YZrAsS (102) in No. 129 by ML-RPBE => ΔE_N (RPBE) -0.21 eV
FrMgSbTe3 in P21/m by ML-r2SCAN+rVV10 => shear modulus of elasticity 10.3 GPa
NiSi2 on top of GaAs(110) by ML-r²SCAN => specific interfacial energy 0.98 J m⁻²
monoclinic AlGa3N4(010) [wurtzite (11-20)] covered by 2H-AgAlO2(10-10) by ML-r2SCAN+rVV10 with HSE06 band edges => valence band offset Ev(AgAlO2) − Ev(AlGa3N4) -0.38 eV
a-Ta0.8La0.13Al0.07O2.3 by ML-r2SCAN with HSE06's shift (remark: a learned potential made the glass; this method failed a lab check) => estimated band gap energy by the Tauc method 4.76 eV
VRh6Ir in P4/mmm by ML-r²SCAN => shear modulus of elasticity 167 GPa
Re(0001) deposited on B-terminated TaB2(0001) by ML-r2SCAN+rVV10 (remark: this method failed a lab check) => work of interfacial separation per unit area 4.67 J m⁻²
Y3HfN (211) in No. 221 by ML-r²SCAN => specific surface energy 1.33 J m⁻²
sodium yttrium double sulfate (NaY(SO4)2) in No. 82, (213)-oriented surface by ML-r²SCAN => E_ads of OH (r2SCAN) 1.64 eV
Hf5ScNb4Co4 in Cmmm by ML-r²SCAN => estimated bandgap energy 0.00 eV
SmInO3 in No. 62 by ML-PBE0 => static εr 22.8
Mg3Zr19Zn7C8 (211) in No. 216 by ML-r²SCAN => electron work function 3.43 eV
Rb2AgF5 in No. 15 by ML-r²SCAN => me* 5.8 m_e
KMgCo(PO4)2 in No. 14 by ML-r2SCAN+U => mh* 11.8 m_e
Ra2Gd2O5 in P21/c, Ra migration by the vacancy mechanism, charge: 2, path: the easiest by ML-r2SCAN on a learned potential's paths => activation barrier for hopping 1.18 eV
TmIrIn4 (031) in No. 38 by ML-RPBE => ΔE_H (RPBE) -0.39 eV
tetragonal ZrO2(100) covered by α-Bi2Ti4O11(100), fit 2 by ML-r2SCAN+rVV10 with HSE06 band edges => valence band offset Ev(Bi2Ti4O11) − Ev(ZrO2) 0.26 eV
Be2GaPN4 in No. 31, Na_Be by an ML model of the study of a defect (r2SCAN, against HSE06's band edges, with one trapped carrier's self-interaction removed) (remark: further charges may be stable) => E_form (mid-gap Fermi level, growth conditions favoring the defect) 2.34 eV
zinc molybdenum oxide (ZnMoO4) in No. 12, Mo_i by ML-HSE06 (remark: further charges may be stable) => (1+/0) level relative to the valence band maximum 3.88 eV
Sn(100) deposited on Hf-terminated SrHfO3(010) by ML-r2SCAN+rVV10 with HSE06 band edges => Schottky barrier to the conduction band 2.28 eV
TaMoCN in No. 156 by ML-r²SCAN => estimated bandgap energy 0.00 eV
TiCo2 on 4H-SiC(0001) by ML-r2SCAN with HSE06 band edges (remark: this method failed a lab check) => Schottky barrier to the conduction band 1.32 eV
Ag alloyed with Sb (T = 550 K) by ML-r²SCAN => GB segregation free energy -0.17 eV
Al0.5Sc0.5O0.91N0.39/1L MoS2 interface by ML-r2SCAN with hybrid band edges (remark: a learned potential made the glass; this method failed a lab check) => conduction-band offset ΔEc (barrier for electrons) 2.29 eV
dilithium hexafluorozirconate (Li2ZrF6) in No. 136 by ML-r²SCAN (remark: without LO-TO splitting) => highest-frequency Γ mode without LO–TO splitting 622 cm-1
a-Si0.37B0.33Ba0.3O1.53 by ML-r2SCAN with HSE06's shift (remark: a learned potential made the glass; this method failed a lab check) => estimated band gap energy by the Tauc method 6.39 eV
CoRu4Rh3 (01-1) in No. 1 by ML-r²SCAN => electron work function 4.89 eV
Bi4Sb3Te (10-12) in No. 164 by ML-r2SCAN+rVV10 => specific surface energy 0.43 J m⁻²
NiO in Cmcm, (130) surface by ML-r²SCAN => specific surface energy 1.12 J m⁻²
Pd2Cu in No. 62 by ML-r²SCAN => intrinsic resistivity at 300 K 8.1 uOhm cm
Tl(0001) deposited on ReB2(11−20) by ML-r2SCAN+rVV10 (remark: this method failed a lab check) => work of interfacial separation per unit area 1.99 J m⁻²
a-Ba0.36In0.32Zn0.18W0.14O1.44 by ML-r2SCAN with HSE06's shift (remark: a learned potential made the glass; this method failed a lab check) => estimated band gap energy by the Tauc method 3.61 eV